Estimated by a model fitted to DFT

{"compound": "Pm-3m YAg(111) on P6/mmm NbAu2(11-20)", "method": "ML-r2SCAN+rVV10", "ideal work of separation (W_sep) [J/m2]": 3.1}
{"compound": "ScNi2(100)/Rh(110) stack", "method": "ML-r2SCAN+rVV10", "ideal work of separation (W_sep) [J/m2]": 4.8}